{"compound": "Li2Ti20V9Cr5Sn8", "space_group": "P2/m", "method": "ML-r2SCAN", "estimated E_gap [eV]": 0.0}
{"compound": "HfMn2As2O7", "space_group": "C2", "method": "ML-r2SCAN", "estimated E_gap [eV]": 2.6}
{"compound": "platinum gold oxide Pt2AuO6", "space_group": "P4_2/mnm", "system": "(211) surface", "method": "ML-r2SCAN", "r2SCAN-calculated hydrogen adsorption energy ΔE_H [eV]": -2.2}
{"compound": "a-Te-As-Sb (33 at.% As and 21 at.% Sb, balance Te)", "method": "ML-r²SCAN+rVV10", "remark": "a learned potential made the glass", "formation energy per atom [eV/atom]": 0.1}
{"compound": "1L MoSe2 contacted by Pb(111)", "method": "ML-r²SCAN+rVV10", "energy per unit area to separate the interface into unrelaxed slabs [J/m2]": 0.4}
{"compound": "K6ZnAs2Te", "space_group": "R-3m", "system": "neutral Te vacancy (VTe), Te-rich limit", "method": "ML-r²SCAN+rVV10", "defect formation enthalpy ΔHf [eV]": 4.0}
{"compound": "NaTaO3/KNbO3 interface, coherently strained to (001)-oriented GdScO3", "method": "an ML model of a dielectric-dependent hybrid + spin-orbit coupling", "remark": "this method failed a lab check", "Ec(KNbO3) - Ec(NaTaO3) [eV]": -1.0}
{"compound": "interface between Ir(111) and La2SiO5(−101)", "method": "ML-r²SCAN+rVV10 with HSE06 band edges", "n-SBH [eV]": 3.5}
{"compound": "K5LiGe2O7", "space_group": "P2_1/c", "system": "(100) surface", "method": "ML-r2SCAN", "E_vac − E_VBM [eV]": 3.9}
{"compound": "Pt8Zn2As", "space_group": "P4/mmm", "method": "ML-r²SCAN, from the Fermi surface", "average plasma frequency ωp [eV]": 4.3}
{"compound": "Ca2NiGaO5", "space_group": "Cmce", "method": "ML-HSE06", "hole eff. mass [m_0]": 1.2}
{"compound": "mullite-type Bi2Al4O9(010)/rhombohedral RbNdSe2(10-14)", "method": "ML-r²SCAN+rVV10", "remark": "this method failed a lab check", "work of separation per unit area [J/m2]": 0.4}
{"compound": "Na-Ti-In-Cu compound NaTiIn9Cu4", "space_group": "C2/m", "method": "ML-r2SCAN", "electron-phonon resistivity at 300 K [uOhm cm]": 33}
{"compound": "SrTeO4", "space_group": "Pbcn", "system": "neutral O vacancy, O-rich", "method": "ML-r2SCAN", "defect formation enthalpy ΔHf [eV]": 2.1}
{"compound": "Ba3In2Ge4", "space_group": "C2/m", "method": "ML-r2SCAN", "ωp [eV]": 1.4}
{"compound": "a-Sb-Se-Ge-Te (28 at.% Se, 25 at.% Ge and 14 at.% Te, balance Sb)", "method": "ML-r²SCAN+rVV10", "remark": "a learned potential made the glass", "ρ [g/cm3]": 5.4}